Formula; Symmetry; Case; Method; Remark; Result
junction between Al0.5In0.5P and Al0.75Ga0.25As0.5P0.5 on Si0.375Ge0.625(001); -; -; ML-HSE06 + spin-orbit coupling; this method failed a lab check; electron barrier from In0.5Al0.5P into Al0.75Ga0.25As0.5P0.5 -0.1 eV
Re3Al4(0001) surface; P63/mmc; -; ML-DFT (r2SCAN); -; surface energy 1.9 J m-2
MgRh–4H-SiC(000-1) interface; -; -; ML-r2SCAN with HSE06 band edges; this method failed a lab check; Φ_Bn 1.7 eV
La9Bi10Te11Se10; I4/mmm; (001) surface; ML-r2SCAN+rVV10; -; surface energy 0.3 J m-2
LaYB2Pt3Au4; Fmm2; -; ML-DFT (r2SCAN); -; ΔE_f -0.7 eV atom⁻¹
a-(SnO2)0.553(Ga2O3)0.176(SiO2)0.153(ZnO)0.118; -; -; ML-r2SCAN+rVV10; a learned potential made the glass; mass density (ρ) 5.6 g/cm3
As2SO6 bilayer; -; -; ML-r2SCAN+rVV10; this method failed a lab check; work of separation 0.31 J m-2
CaY6O4(VO4)4; P-1; -; ML-DFT (r2SCAN); -; static relative permittivity 14
MoAl2; P6222; neutral Mo vacancy defect, Mo-rich limit; ML-DFT (r2SCAN); -; energy of formation 2.3 eV
ReB3; P63/mmc; -; ML-DFT (r2SCAN); -; estimated energy gap 0.0 eV
Hf2NF2; P-3m1; -; ML-r2SCAN+rVV10; -; G-modulus 48 GPa
a-(Al2O3)0.374(Sc2O3)0.364(La2O3)0.131(SiO2)0.131; -; -; an ML model of a learned potential; -; mass density (ρ) 3.9 g/cm3
Tl(0001) on LiAlO2(100) (γ-LiAlO2 structure); -; -; ML-r2SCAN+rVV10 with HSE06 band edges; -; Φ_Bn 2.0 eV
largely disordered La3Pt deposited on amorphous hafnium oxide, interfacial oxygen 2 nm⁻²; -; -; ML-DFT (r2SCAN); "a learned potential made the glass; this method failed a lab check"; effective workfunction Φ_eff 3.3 eV
platinum dialuminide–gallium arsenide (110) interface; -; -; ML-DFT (r2SCAN); -; interface energy 1.0 J m-2
monolayer PtSe2 on Sb(0001); -; -; ML-r2SCAN+rVV10; -; unrelaxed separation energy per unit area 0.3 J m-2